Neural-network predictions for materials that may not exist

Q: What does ML-DFT-r2SCAN give for Zr6VMn (I4/mmm)?
A: The bulk modulus −V(∂P/∂V) is 90 GPa.

Q: What does ML-DFT-r2SCAN give for CuRu$_{2}$Sc$_{3}$ (P4/mmm)?
A: The bulk modulus −V(∂P/∂V) is 126 GPa.

Task: estimate the ML-r²SCAN+rVV10 result for CHfO$_{4}$ (P$\bar{6}$m2).
Answer: bulk modulus −V(∂P/∂V) 137 GPa

Q: What does ML-DFT-r2SCAN give for ZnCa2S3 (P4/mmm)?
A: The bulk modulus −V(∂P/∂V) is 61 GPa.

Q: What does ML-DFT-r2SCAN give for Ag$_{2}$S$_{4}$SrZr (I222)?
A: The bulk modulus −V(∂P/∂V) is 42 GPa.

Q: What does ML-DFT-r2SCAN give for Al$_{2}$CoMnPt$_{2}$Ta$_{2}$ (P2)?
A: The bulk modulus −V(∂P/∂V) is 201 GPa.

Task: estimate the ML-DFT-r2SCAN result for HfCu4Pt (Cmmm).
Answer: bulk modulus −V(∂P/∂V) 179 GPa

Q: What does ML-DFT-r2SCAN give for Fe$_{9}$Ga$_{6}$Mn$_{5}$P$_{7}$ (Immm)?
A: The bulk modulus −V(∂P/∂V) is 117 GPa.

Task: estimate the ML-DFT-r2SCAN result for Cu$_{9}$Mo$_{3}$Pt$_{4}$W$_{4}$ (C2/m).
Answer: bulk modulus −V(∂P/∂V) 236 GPa

Q: What does ML-DFT-r2SCAN give for MgPd$_{6}$Zr (P4/mmm)?
A: The bulk modulus −V(∂P/∂V) is 159 GPa.

Q: What does ML-DFT-r2SCAN give for Dy$_{2}$Ge$_{4}$Ta$_{3}$ (P2$_{1}$/c)?
A: The bulk modulus −V(∂P/∂V) is 146 GPa.

Task: estimate the ML-r²SCAN+rVV10 result for F$_{16}$In$_{2}$NbTaTl$_{2}$ (P$\bar{3}$m1).
Answer: bulk modulus −V(∂P/∂V) 20 GPa

Task: estimate the ML-DFT-r2SCAN result for LaAu2Zn2 (I4/mmm).
Answer: bulk modulus −V(∂P/∂V) 94 GPa

Task: estimate the ML-r²SCAN+rVV10 result for AsLa$_{2}$Ni (Fm$\bar{3}$m).
Answer: bulk modulus −V(∂P/∂V) 72 GPa

Q: What does ML-DFT-r2SCAN give for InNb$_{3}$PdRh$_{3}$ (I4/mmm)?
A: The bulk modulus −V(∂P/∂V) is 200 GPa.

Task: estimate the ML-DFT-r2SCAN result for EuMgPb (P6$_{3}$mc).
Answer: bulk modulus −V(∂P/∂V) 37 GPa